Machine-learning estimates, not calculations

At the ML-estimated r2SCAN+rVV10 level, a tetragonal Cu₂WS₄(001)/tetragonal BiOBr(001) junction shows a work of interfacial separation of 0.3 J/m².
According to ML-estimated r2SCAN+rVV10, a cubic RbCl(100)/trigonal SnS₂(0001) junction has a work of interfacial separation of 0.2 J/m².
At the ML-estimated r2SCAN+rVV10 level, a cubic LuRh₂(110)/cubic MgAu(110) junction shows a work of interfacial separation of 2.8 J/m².
According to ML-estimated r2SCAN+rVV10, a cubic YZn(111)/hexagonal LiPd(101̄0) junction has a work of interfacial separation of 3.1 J/m².
According to ML-estimated r2SCAN+rVV10, I-42d AgInSe2(110) on P63/mmc WSe2(0001) has a work of interfacial separation of 0.2 J/m².
According to ML-estimated r2SCAN+rVV10, a cubic Cu(100)/rhombohedral Zr₃O(101̄1) junction has a work of interfacial separation of 3.3 J/m².
At the ML-estimated r2SCAN+rVV10 level, a cubic ZnSe(110)/trigonal SrMg₂N₂(0001) junction shows a work of interfacial separation of 0.6 J/m².
According to ML-estimated r2SCAN+rVV10, an orthorhombic CuSe₂(001)/tetragonal Cr₅B₃(112) junction has a work of interfacial separation of 3.6 J/m².
At the ML-estimated r2SCAN+rVV10 level, Cmc21 MoP2(010) on Pm-3m SrHg(100) shows a work of interfacial separation of 2 J/m².
According to ML-estimated r2SCAN+rVV10, a cubic Cu₃Au(111)/orthorhombic NiSb₂(101) junction has a work of interfacial separation of 1.8 J/m².
According to ML-estimated r2SCAN+rVV10, P63/mmc Mg(0001) on R-3c GaF3(0001) (remark: this method failed a lab check: work of separation) has a work of interfacial separation of 2.1 J/m².
At the ML-estimated r2SCAN+rVV10 level, a tetragonal TiH₂(101)/cubic HfMo₂(111) junction shows a work of interfacial separation of 4.2 J/m².
At the ML-estimated r2SCAN+rVV10 level, a cubic Nb₃Sn(100)/hexagonal LiPd(101̄0) junction shows a work of interfacial separation of 3.2 J/m².
According to ML-estimated r2SCAN+rVV10, a hexagonal ThIr₅(0001)/rhombohedral Al₂O₃(0001) junction (remark: this method failed a lab check: work of separation) has a work of interfacial separation of 2.1 J/m².
According to ML-estimated r2SCAN+rVV10, ZrSi(111) with a CuPd(110) overlayer (remark: this method has passed no lab check, and failed one on pairs that react) has a work of separation (WoS) of 3.4 J/m².
At the ML-estimated r2SCAN+rVV10 level, a cubic Pb(100)/orthorhombic Ir₃Si₄(100) junction shows a work of interfacial separation of 1.7 J/m².
At the ML-estimated r2SCAN+rVV10 level, a tetragonal Sn(110)/cubic LiTl(111) junction shows a work of interfacial separation of 1.3 J/m².
According to ML-estimated r2SCAN+rVV10, a tetragonal Hf₅Te₄(110)/cubic ZrW₂(100) junction has a work of interfacial separation of 2.4 J/m².
At the ML-estimated r2SCAN+rVV10 level, a hexagonal ZrTe(101̄1)/orthorhombic MoO₃(100) junction (remark: this method failed a lab check: work of separation) shows a work of interfacial separation of 2.7 J/m².
According to ML-estimated r2SCAN+rVV10, P63/mmc Re(0001) on Pm-3n Nb3Ge(110) has a work of interfacial separation of 4.8 J/m².
According to ML-estimated r2SCAN+rVV10, a tetragonal VNi₃(101)/cubic Ge(100) junction (remark: this method failed a lab check: work of separation) has a work of interfacial separation of 3.4 J/m².
According to ML-estimated r2SCAN+rVV10, a tetragonal CrO₂(101)/cubic PtSn₂(111) junction has a work of interfacial separation of 1.2 J/m².
According to ML-estimated r2SCAN+rVV10, P63/mmc PtSb(10-10) on Cmcm SnSe(010) (remark: this method failed a lab check: work of separation) has a work of interfacial separation of 0.5 J/m².
At the ML-estimated r2SCAN+rVV10 level, a tetragonal Cu₂CdGeSe₄(001)/tetragonal CaHCl(001) junction shows a work of interfacial separation of 0.2 J/m².
At the ML-estimated r2SCAN+rVV10 level, a tetragonal CsAgO(101)/trigonal Ba₅Nb₄O₁₅(0001) junction shows a work of interfacial separation of 0.6 J/m².
According to ML-estimated r2SCAN+rVV10, a cubic KBr(110)/orthorhombic Ag₂GeS₃(100) junction has a work of interfacial separation of 0.3 J/m².
According to ML-estimated r2SCAN+rVV10, a cubic SrPd₂(110)/cubic InSb(110) junction (remark: this method failed a lab check: work of separation) has a work of interfacial separation of 1.7 J/m².
According to ML-estimated r2SCAN+rVV10, 4H-type SiC(101̄0) with an Au(001) overlayer (remark: this method failed its lab check) has a work of separation (WoS) of 2.6 J/m².
According to ML-estimated r2SCAN+rVV10, a cubic ScRh₃(100)/tetragonal Cr₅B₃(001) junction has a work of interfacial separation of 6.2 J/m².
According to ML-estimated r2SCAN+rVV10, Pnma SrCO3(101) on Pnma LaBO3(101) has a work of interfacial separation of 1.6 J/m².
At the ML-estimated r2SCAN+rVV10 level, LiYF₄(112) with a Co(0001) overlayer (remark: this method failed a lab check: a work of adhesion's change between two substrates) shows a work of separation (WoS) of 0.6 J/m².
According to ML-estimated r2SCAN+rVV10, a cubic La₂Hf₂O₇(110)/hexagonal LiO(112̄0) junction has a work of interfacial separation of 1 J/m².